Properties predicted by machine learning for known or invented materials (not simulated directly)

ML-DFT (r2SCAN) run on a-SiNOH (atomic ratio Si:N:O:H = 49:27:5:19, mass density 1.943 g cm⁻³) (remark: a learned potential made the glass) finished: low-frequency dielectric constant = 7.6
ML-DFT (r2SCAN) run on a-Zn34.2Sn5.9In5.5O54.3 (remark: a learned potential made the glass) finished: low-frequency dielectric constant = 13.8
ML-DFT (r2SCAN) run on amorphous Hf80Ti10Zr10 oxynitride with 32% N (remark: a learned potential made the glass) finished: low-frequency dielectric constant = 24.5
ML-DFT (r2SCAN) run on amorphous In71Ga24La5 oxide (remark: a learned potential made the glass) finished: low-frequency dielectric constant = 15.7
ML-DFT (r2SCAN) run on a-GaSiSbSe (atomic ratio Ga:Si:Sb:Se = 45:13:18:24) (remark: a learned potential made the glass) finished: low-frequency dielectric constant = 18.9
ML-DFT (r2SCAN) run on a-Si24.8Sr12.8O62.4 (remark: a learned potential made the glass) finished: low-frequency dielectric constant = 7.38
ML-DFT (r2SCAN) run on a-Hf20.9Ta6.5Zr4.3Si4.3O41.6N22.4 (remark: a learned potential made the glass) finished: low-frequency dielectric constant = 21.6
ML-DFT (r2SCAN) run on a-Sc18.8Al14.8La6.4O60 (remark: a learned potential made the glass) finished: low-frequency dielectric constant = 16.8
ML-DFT (r2SCAN) run on amorphous In68Sn25Ga7 oxide (remark: a learned potential made the glass) finished: low-frequency dielectric constant = 15.6
ML-DFT (r2SCAN) run on a-Zn25.9W7Nb5.8O61.3 (remark: a learned potential made the glass) finished: low-frequency dielectric constant = 14.9
ML-DFT (r2SCAN) run on a-Hf14.6Y11.3W7.6Si2.9O41.4N22.3 (remark: a learned potential made the glass) finished: low-frequency dielectric constant = 19.6
ML-DFT (r2SCAN) run on amorphous Ga49Mo33In18 oxide (remark: a learned potential made the glass) finished: low-frequency dielectric constant = 11.8
ML-DFT (r2SCAN) run on amorphous Sn68Ni21Ga11 oxide (remark: a learned potential made the glass) finished: low-frequency dielectric constant = 14.2
ML-DFT (r2SCAN) run on amorphous Zr84Ta8Si8 oxide (remark: a learned potential made the glass) finished: low-frequency dielectric constant = 21.8
ML-DFT (r2SCAN) run on amorphous Ta84Sc16 oxide (remark: a learned potential made the glass) finished: low-frequency dielectric constant = 18.7
ML-DFT (r2SCAN) run on a-Li31.5Al9.6La5.1Ta4.6O49.2 (remark: a learned potential made the glass) finished: low-frequency dielectric constant = 12.0
ML-DFT (r2SCAN) run on amorphous Zr50Ti35Ta15 oxide (remark: a learned potential made the glass) finished: low-frequency dielectric constant = 24.7
ML-DFT (r2SCAN) run on amorphous Al70Ti19Hf11 oxide (remark: a learned potential made the glass) finished: low-frequency dielectric constant = 12.7
ML-DFT (r2SCAN) run on Sb33Si10Te57 glass (remark: a learned potential made the glass) finished: low-frequency dielectric constant = 29.1
ML-DFT (r2SCAN) run on amorphous Al37Ti29Mg18Hf16 oxide (remark: a learned potential made the glass) finished: low-frequency dielectric constant = 15.4
ML-DFT (r2SCAN) run on a-Zr39.3O24.9N35.8 (remark: a learned potential made the glass) finished: low-frequency dielectric constant = 30.4
ML-DFT (r2SCAN) run on amorphous Sr44Zr28Ti19Si9 oxide (remark: a learned potential made the glass) finished: low-frequency dielectric constant = 15.3
ML-DFT (r2SCAN) run on a-La13.1Al12Hf10.9Zr1.5O62.5 (remark: a learned potential made the glass) finished: low-frequency dielectric constant = 18.3
ML-DFT (r2SCAN) run on a-Ga28.1Zr9.9O62 (remark: a learned potential made the glass) finished: low-frequency dielectric constant = 14.1
ML-DFT (r2SCAN) run on a-AgSe (atomic ratio Ag:Se = 14:86) (remark: a learned potential made the glass) finished: low-frequency dielectric constant = 15.8
ML-DFT (r2SCAN) run on a-GeAsSbSe (atomic ratio Ge:As:Sb:Se = 15:33:22:30) (remark: a learned potential made the glass) finished: low-frequency dielectric constant = 20.1
ML-DFT (r2SCAN) run on a-GeSbTeSe (atomic ratio Ge:Sb:Te:Se = 8:29:35:28) (remark: a learned potential made the glass) finished: low-frequency dielectric constant = 31.4
ML-DFT (r2SCAN) run on a-Bi35.4Ba5.8O58.8 (remark: a learned potential made the glass) finished: low-frequency dielectric constant = 21.3
ML-DFT (r2SCAN) run on amorphous As26Sb21Mg12Se41 (remark: a learned potential made the glass) finished: low-frequency dielectric constant = 19.6
ML-DFT (r2SCAN) run on a-Si24.4Ta7.7O67.9 (remark: a learned potential made the glass) finished: low-frequency dielectric constant = 5.79
ML-DFT (r2SCAN) run on a-AlTeSe (atomic ratio Al:Te:Se = 24:57:19) (remark: a learned potential made the glass) finished: low-frequency dielectric constant = 18.3
ML-DFT (r2SCAN) run on amorphous N75Y25 oxide (remark: a learned potential made the glass) finished: low-frequency dielectric constant = 8.9